Properties predicted by machine learning for materials that may not exist.

* In3BP4 [P-43m], neutral In vacancy, In-rich: ML-r2SCAN meta-GGA E_f 3.93 eV
* Ca5AlNd [P4/mmm, tetragonal], neutral Al vacancy defect, Al-rich growth conditions: ML-r2SCAN meta-GGA E_f 1.67 eV
* SnIn5As3S [P1, triclinic], neutral In vacancy defect, In-rich growth conditions: ML-r2SCAN meta-GGA E_f 2.57 eV
* VAg2Te2 [P-3m1, trigonal], neutral Te vacancy defect, Te-rich growth conditions: ML-r2SCAN meta-GGA E_f 2.14 eV
* Rh3TaTi4 [P4/mmm, tetragonal], neutral Rh vacancy defect, Rh-rich growth conditions: ML-r2SCAN meta-GGA E_f 2.17 eV
* Mo2Ta2Hf2C5 [R3m, rhombohedral], neutral Hf vacancy defect, Hf-rich growth conditions: ML-r2SCAN meta-GGA E_f 4.56 eV
* Zr3Sc2Si5Ru5 [Pnma], neutral Zr vacancy, Zr-rich: ML-r2SCAN meta-GGA E_f 4.01 eV
* GaYSe2 [R-3m, rhombohedral], neutral Ga vacancy defect, Ga-rich growth conditions: ML-r2SCAN+rVV10 E_f -0.24 eV
* Sn11BiBa18O48 [Cm, monoclinic], neutral O vacancy defect, O-rich growth conditions: ML-r2SCAN meta-GGA E_f -0.15 eV
* Al2IrV6 [I4/mcm, tetragonal], neutral Al vacancy defect, Al-rich growth conditions: ML-r2SCAN meta-GGA E_f 3.28 eV
* GaGeO3 [P-31m], neutral O vacancy, O-rich: ML-HSE06 hybrid DFT E_f 4.09 eV
* Mg2Zr4H9 [P-1, triclinic], neutral Mg vacancy defect, Mg-rich growth conditions: ML-r2SCAN meta-GGA E_f 1.15 eV